Machine-learning estimates, not calculations

estimated DFT-HSE06 predicts that a carbon interstitial neighboring an indium dopant on a silicon site in 4H-CSi has a binding energy (energy released on pairing) for (In<sub>Si</sub>–C<sub>i</sub>)<sup>•</sup> formed from In<sub>Si</sub>′ + C<sub>i</sub><sup>••</sup> of 1.36 eV.
ML-estimated DFT-HSE06 predicts that C on Si's site next to interstitial vanadium (V, which isn't a vacancy) in diamond cubic Si [Fd-3m] has a binding energy (energy released on pairing) for (C<sub>Si</sub>–vanadium<sub>i</sub>)<sup>••</sup> formed from C<sub>Si</sub><sup>×</sup> + vanadium<sub>i</sub><sup>••</sup> of -0.03 eV.
surrogate DFT-HSE06 gives a barium dopant on a gallium site neighboring a silver dopant on an indium site in monoclinic GaInO<sub>4</sub>Zn [P2/m] (long-range-ordered alloy) a binding energy (energy released on pairing) for (Ag<sub>In</sub>–Ba<sub>Ga</sub>)′′ formed from Ag<sub>In</sub>′ + Ba<sub>Ga</sub>′ of 0.2 eV.
ML-estimated DFT-HSE06 predicts that an yttrium dopant on a tungsten site neighboring a carbon dopant on a sulfur site in tungstenite (S<sub>2</sub>W) [P6<sub>3</sub>/mmc] has a binding energy (energy released on pairing) for (C<sub>S</sub>–Y<sub>W</sub>)′ formed from C<sub>S</sub><sup>×</sup> + Y<sub>W</sub>′ of 0.58 eV.
ML-DFT-HSE06 predicts that vanadium at an interstitial site neighboring a sodium dopant on a germanium site in alpha-quartz GeO<sub>2</sub> has a binding energy (energy released on pairing) for (Na<sub>Ge</sub>–vanadium<sub>i</sub>)′ formed from Na<sub>Ge</sub>′′ + vanadium<sub>i</sub><sup>•</sup> of 3.93 eV.
ML-estimated DFT-HSE06 predicts that a tin dopant on a hafnium site neighboring a boron dopant on a hafnium site in monoclinic HfO<sub>2</sub> [P2<sub>1</sub>/c] has a binding energy (energy released on pairing) for Fermi level at the host's own trapped hole's level of 0.35 eV.
surrogate DFT-HSE06 predicts that a tungsten dopant on a boron site neighboring a niobium dopant on a boron site in h-BN has a binding energy (energy released on pairing) for (Nb<sub>B</sub>–W<sub>B</sub>)<sup>×</sup> formed from Nb<sub>B</sub><sup>×</sup> + W<sub>B</sub><sup>×</sup> of 1.41 eV.
estimated DFT-HSE06 predicts that a selenium dopant on an arsenic site neighboring a scandium dopant on a gallium site in CuAu-I ordered In<sub>0.5</sub>Ga<sub>0.5</sub>As [P-4m2] (long-range-ordered alloy) has a binding energy (energy released on pairing) for Fermi energy at the valence band edge of 0.17 eV.
estimated DFT-HSE06 gives the lanthanum vacancy neighboring a zinc dopant on a lanthanum site in rhombohedral perovskite AlLaO<sub>3</sub> a binding energy (energy released on pairing) for Fermi energy at mid-gap of -0.11 eV.
ML-estimated DFT-HSE06 gives B on Si's site next to S on Ge's site in zinc-blende SiGe [F-43m] (an ordered alloy) a binding energy (energy released on pairing) for (B<sub>Si</sub>–S<sub>Ge</sub>)′ formed from B<sub>Si</sub>′ + S<sub>Ge</sub><sup>×</sup> of 0.3 eV.
surrogate DFT-HSE06 gives the zirconium vacancy neighboring a selenium dopant on an oxygen site in monoclinic ordered Hf<sub>0.5</sub>Zr<sub>0.5</sub>O<sub>2</sub> [Pc] (long-range-ordered alloy) a binding energy (energy released on pairing) for (Se<sub>O</sub>–V<sub>Zr</sub>)<sup>×</sup> formed from Se<sub>O</sub><sup>••</sup> + V<sub>Zr</sub>′′ of 5.28 eV.
ML-predicted DFT-HSE06 gives an iron dopant on a titanium site neighboring a carbon dopant on a strontium site in tetragonal O<sub>3</sub>SrTi [I4/mcm] a binding energy (energy released on pairing) for (C<sub>Sr</sub>–Fe<sub>Ti</sub>)′′ formed from C<sub>Sr</sub><sup>×</sup> + Fe<sub>Ti</sub>′′ of 0.42 eV.
ML-DFT-HSE06 predicts that sodium at an interstitial site neighboring hydrogen at an interstitial site in zinc-blende InP [F-43m] has a binding energy (energy released on pairing) for (H<sub>i</sub>–Na<sub>i</sub>)<sup>••</sup> formed from H<sub>i</sub><sup>•</sup> + Na<sub>i</sub><sup>•</sup> of -0.22 eV.
ML-DFT-HSE06 gives As on Ti's site next to Ga on Ti's site in rutile TiO2 [P42/mnm] a binding energy (energy released on pairing) for (As<sub>Ti</sub>–Ga<sub>Ti</sub>)<sup>×</sup> formed from As<sub>Ti</sub><sup>•</sup> + Ga<sub>Ti</sub>′ of 0.13 eV.
ML-predicted DFT-HSE06 predicts that vanadium at an interstitial site neighboring a copper dopant on a magnesium site in B1 MgO has a binding energy (energy released on pairing) for Fermi energy at the valence band edge of -0.58 eV.
ML-estimated DFT-HSE06 gives a strontium dopant on an aluminum site neighboring a carbon dopant on a nitrogen site in 2H-AlN a binding energy (energy released on pairing) for (C<sub>N</sub>–Sr<sub>Al</sub>)<sup>••••</sup> formed from C<sub>N</sub><sup>•••</sup> + Sr<sub>Al</sub><sup>•</sup> of 3.62 eV.